A fitted model's guesses for real and hypothetical materials

We ran ML-r²SCAN+rVV10 on glassy B<sub>0.5</sub>Y<sub>0.34</sub>Mg<sub>0.12</sub>Ti<sub>0.04</sub>O<sub>x</sub> (remark: a learned potential made the glass) and found that its modulus of elasticity in tension is 87 GPa.
We ran ML-r2SCAN on TmPd₂Ge₂ (I4/mmm, no. 139) (remark: without LO-TO splitting) and found that its highest Γ-point phonon frequency is 265 cm⁻¹.